Surrogate-model predictions

P63/mmc Er(0001) on Cmc21 MoP2(010) was studied in surrogate r2SCAN+rVV10, where its interface separation energy equals 3.36 J/m^2.

ZrSiS (001) [P4/nmm] on a LuPd (110) [Pm-3m] substrate was studied in surrogate r2SCAN+rVV10, where its interface separation energy equals 1.6 J/m^2.

LaMg₂ (111) [Fd-3m] on a RuAs₂ (010) [Pnnm] substrate was studied in surrogate r2SCAN+rVV10 (remark: this method failed a lab check: work of separation), where its interface separation energy equals 2.76 J/m^2.

Within surrogate r2SCAN+rVV10, Nb₂O₅ (100) [C2/c] on a PbBr₂ (001) [Pnma] substrate is found to have an interface separation energy of 0.38 J/m^2.

Al (100) [Fm-3m] on a Ca₃Ti₂O₇ (100) [Cmc2₁] substrate was studied in surrogate r2SCAN+rVV10 (remark: this method failed a lab check: work of separation), where its interface separation energy equals 1.42 J/m^2.

TaB (010) [Cmcm] on a ScGe₂ (021) [Cmcm] substrate was studied in surrogate r2SCAN+rVV10, where its interface separation energy equals 4.08 J/m^2.

Ba₂TiO₄ (10-1) [P2₁/c] on a CuCl (110) [F-43m] substrate was studied in surrogate r2SCAN+rVV10, where its interface separation energy equals 0.74 J/m^2.

Within surrogate r2SCAN+rVV10, Hf₅Si₃ (10-11) [P6₃/mcm] on a RbO (011) [Immm] substrate (remark: this method failed a lab check: work of separation) is found to have an interface separation energy of 0.91 J/m^2.